# Output of a DFT surrogate for materials that may not exist (not simulated directly)

## Ba7SrCa8Bi8 (Pca21)
ML-PBEsol results
tensile modulus: 42 GPa